Zr2Zn3Al2 [C2/m] by ML-r2SCAN -> σ_abs/V for a small spherical nanoparticle in water at λ = 700–1350 nm 5.2 μm²/μm³
Li6BaCe6B60 [Imm2] by ML-r2SCAN -> visible light transmittance of a 10 nm film 50 %
AlAsSb (Sb fraction 0.5)/MgSeTe (Te fraction 0.1875) heterostructure on a (001) InP substrate by ML-HSE06 + SOC -> estimated band gap of MgSe0.8125Te0.1875 2.9 eV
Pd2AuIn [P4/mmm] by ML-r2SCAN -> modulus of elasticity in tension 139 GPa
SrZn2F6 [C2/m] by ML-HSE06 -> estimated band-gap energy (incl. SOC) 6.9 eV
SrP4 [P21/c] by ML-r2SCAN shifted to the HSE06 gap -> long-wavelength refractive index 2.8
La6SO12 [R-3], F incorporated on the O sublattice (FO), in the growth limit that most favours this defect by ML-r2SCAN with HSE06 band edges (remark: further charges may be stable) -> formation energy in the 0 charge state with the Fermi level at the valence band maximum 1.5 eV
SrYLiSe2S [P-1] by ML-r2SCAN+rVV10 and r2SCAN -> wavenumber ν̃ of the most intense IR line 255 cm⁻¹
ZnCdSe (Zn fraction 0.1875)/Zn0.375Cd0.125Mg0.5Se heterostructure on a (001) InP substrate by ML-HSE06 + SOC -> estimated band gap of Zn0.375Cd0.125Mg0.5Se 2.7 eV
Ba2SO5 [Cm] by ML-r2SCAN+rVV10 and r2SCAN -> highest shear-mode piezoelectric charge coefficient 14 pC/N
CaAg7(P2O7)4 [C2] by ML-r2SCAN -> energy of cohesion 4.7 eV atom⁻¹
Y2PtAu3Al4 [P-4m2] by ML-r2SCAN -> unscreened Drude plasma frequency ħω_p 5.2 eV